Estimated by a model fitted to DFT

Calculations on Sb migration by the interstitial mechanism in AlN in P63mc (wurtzite, charge +1) with ML-predicted r2SCAN meta-GGA yield a migration barrier of 1.65 eV.
Calculations on interstitial P (P_i) diffusion in zircon-type HfSiO4 (charge state +1) with ML-predicted r2SCAN meta-GGA yield a migration barrier of 1.04 eV.
Calculations on interstitial W (W_i) diffusion in θ-Al2O3 (charge state 0) with ML-predicted r2SCAN meta-GGA yield a migration barrier of 0.81 eV.
With surrogate HSE06 hybrid DFT, we obtain for interstitial Cr (Cr_i) diffusion in α-quartz SiO2 (charge state +1) a migration barrier of 0.33 eV.
Calculations on interstitial Ge (Ge_i) diffusion in ZnO (charge state 0) with estimated HSE06 hybrid DFT yield a migration barrier of 0.88 eV.
With ML-predicted HSE06 hybrid DFT, we obtain for interstitial Cr (Cr_i) diffusion in GaAs (charge state +3) a migration barrier of 1.32 eV.
Calculations on interstitial Te (Te_i) diffusion in orthorhombic Si2N2O (charge state 0) with estimated HSE06 hybrid DFT yield a migration barrier of 0.74 eV.
With ML-predicted r2SCAN meta-GGA, we obtain for interstitial H (H_i) diffusion in rutile SnO2 (charge state -1) a migration barrier of 0.76 eV.
With ML-predicted HSE06 hybrid DFT, we obtain for W migration by the interstitial mechanism in Cu2O in Pn-3m (cuprite, charge +6) a migration barrier of 1.58 eV.
Calculations on Hf migration by the interstitial mechanism in ZrSiO4 in I41/amd (zircon-type, charge +2) with ML-r2SCAN meta-GGA yield a migration barrier of 0.72 eV.
With ML-estimated r2SCAN meta-GGA, we obtain for Ga migration by the interstitial mechanism in GeO2 in P42/mnm (rutile, charge +3) a migration barrier of 0.31 eV.
Calculations on interstitial Mn (Mn_i) diffusion in GaP (charge state +2) with ML-estimated HSE06 hybrid DFT yield a migration barrier of 0.92 eV.
Calculations on interstitial S (S_i) diffusion in GaSb (charge state +2) with ML-predicted r2SCAN meta-GGA yield a migration barrier of 1.02 eV.
With ML-predicted r2SCAN meta-GGA, we obtain for interstitial Mn (Mn_i) diffusion in β-Si3N4 (charge state +1) a migration barrier of 0.19 eV.
Calculations on diffusion of Si-site O via Si vacancies in 3C-SiC (charge state 0) with surrogate HSE06 hybrid DFT yield a migration barrier of 5.58 eV.
With ML-predicted r2SCAN meta-GGA, we obtain for diffusion of B-site Ti via B vacancies in zinc blende BAs (charge state -2) a migration barrier of 3.7 eV.
With ML-predicted r2SCAN meta-GGA, we obtain for diffusion of C-site Zr via C vacancies in diamond-cubic C (charge state +1) a migration barrier of 9.88 eV.
Calculations on interstitial Co (Co_i) diffusion in ordered crystalline InGaZnO4 (charge state +3) with ML-estimated r2SCAN meta-GGA yield a migration barrier of 1.22 eV.
With ML-predicted r2SCAN meta-GGA, we obtain for interstitial Fe (Fe_i) diffusion in tetragonal ZrO2 (charge state +2) a migration barrier of 2.14 eV.
With ML-estimated r2SCAN meta-GGA, we obtain for diffusion of O-site Se via O vacancies in polar orthorhombic HfO2 (charge state 0) a migration barrier of 3.24 eV.
With ML-predicted r2SCAN meta-GGA, we obtain for interstitial As (As_i) diffusion in rutile TiO2 (charge state +3) a migration barrier of 1.16 eV.
With surrogate HSE06 hybrid DFT, we obtain for interstitial Cr (Cr_i) diffusion in CdTe (charge state +1) a migration barrier of 0.5 eV.
With surrogate r2SCAN meta-GGA, we obtain for interstitial Ru (Ru_i) diffusion in bulk 2H-WSe2 (charge state +1) a migration barrier of 1.32 eV.
With ML-estimated r2SCAN meta-GGA, we obtain for interstitial S (S_i) diffusion in tetragonal SnO (charge state -2) a migration barrier of 0.45 eV.
Calculations on Ta migration by the interstitial mechanism in AlAs in F-43m (zinc-blende, charge +1) with ML-predicted HSE06 hybrid DFT yield a migration barrier of 1.76 eV.
Calculations on Bi migration by the interstitial mechanism in SiGe in F-43m (ordered zinc-blende, charge +1) with ML-r2SCAN meta-GGA yield a migration barrier of 1.39 eV.
Calculations on diffusion of N-site Be via N vacancies in WC-type TaN with ML-estimated r2SCAN meta-GGA yield a migration barrier of 4.49 eV.
Calculations on interstitial Cu (Cu_i) diffusion in bixbyite Y2O3 (charge state +2) with surrogate HSE06 hybrid DFT yield a migration barrier of 1.34 eV.
Calculations on interstitial As (As_i) diffusion in fluorite-type CaF2 (charge state +5) with ML-HSE06 hybrid DFT yield a migration barrier of 2.64 eV.
With ML-r2SCAN meta-GGA, we obtain for interstitial Ru (Ru_i) diffusion in InP (charge state +2) a migration barrier of 1.32 eV.
Calculations on interstitial Mo (Mo_i) diffusion in zinc blende ZnS (charge state +1) with estimated r2SCAN meta-GGA yield a migration barrier of 0.95 eV.
Calculations on Pt migration by the interstitial mechanism in MgO in Fm-3m (rock-salt, charge 0) with ML-predicted r2SCAN meta-GGA yield a migration barrier of 0.86 eV.